Estimates for ideal, clean interfaces

{"compound": "Ti3InN (110) (Pm-3m)/Po (100) (Pm-3m) junction", "method": "estimated r²SCAN+rVV10", "work of separation [J/m²]": 2.81}
{"compound": "Li (110) on β-YF3-structured YF3 (010)", "method": "estimated r²SCAN+rVV10", "remark": "this method failed a lab check: a work of adhesion's change between two substrates", "work of separation [J/m²]": 0.72}
{"compound": "Ni3C (10-14) (R-3c)/CuGaSe2 (110) (I-42d) junction", "method": "estimated r²SCAN+rVV10", "remark": "this method failed a lab check: work of separation", "work of separation [J/m²]": 2.35}
{"compound": "Pb (111) on K-ended cubic perovskite-structured KMgF3 (001)", "method": "estimated r²SCAN+rVV10", "remark": "this method failed a lab check: a work of adhesion's change between two substrates", "work of separation [J/m²]": 0.23}
{"compound": "Al (111) on Mo-ended A15-structured Mo3Si (110)", "method": "estimated r²SCAN+rVV10", "remark": "this method has passed no lab check, and failed one on pairs that react", "work of separation [J/m²]": 4.25}
{"compound": "I4/mcm CuAl2(211) on R-3m KLaO2(0001)", "method": "estimated r²SCAN+rVV10", "remark": "this method failed a lab check: work of separation", "work of separation [J/m²]": 0.5}
{"compound": "CoAl (110) (Pm-3m)/Cu3TaSe4 (110) (P-43m) junction", "method": "estimated r²SCAN+rVV10", "remark": "this method failed a lab check: work of separation", "work of separation [J/m²]": 1.16}
{"compound": "CdZnTe2 (100) (P-4m2) [zincblende (110)]/LaP (100) (Fm-3m) junction", "method": "estimated r²SCAN+rVV10", "work of separation [J/m²]": 0.83}
{"compound": "TbZn (111) (Pm-3m)/CuI (110) (F-43m) junction", "method": "estimated r²SCAN+rVV10", "remark": "this method failed a lab check: work of separation", "work of separation [J/m²]": 1.83}
{"compound": "TaN (10-10) (P-62m)/Cu2ZnSiTe4 (103) (I-42m) junction", "method": "estimated r²SCAN+rVV10", "remark": "this method failed a lab check: work of separation", "work of separation [J/m²]": 2.19}
{"compound": "PtS (100) (P42/mmc)/CdS (110) (F-43m) junction", "method": "estimated r²SCAN+rVV10", "work of separation [J/m²]": 1.02}
{"compound": "HgIn (01-12) (R-3m)/LiI (100) (Fm-3m) junction", "method": "estimated r²SCAN+rVV10", "remark": "this method failed a lab check: work of separation", "work of separation [J/m²]": 0.35}
{"compound": "Fm-3m Ag(100) on P4/nmm ZrS(001)", "method": "estimated r²SCAN+rVV10", "work of separation [J/m²]": 0.94}
{"compound": "SrSn (010) (Cmcm)/ScPd3 (110) (Pm-3m) junction", "method": "estimated r²SCAN+rVV10", "work of separation [J/m²]": 2.16}
{"compound": "ZrC (100) (Fm-3m)/NbSb2 (10-1) (C2/m) junction", "method": "estimated r²SCAN+rVV10", "work of separation [J/m²]": 1.28}
{"compound": "Ni3Sn4 (100) (C2/m)/LaN (100) (Fm-3m) junction", "method": "estimated r²SCAN+rVV10", "remark": "this method failed a lab check: work of separation", "work of separation [J/m²]": 1.84}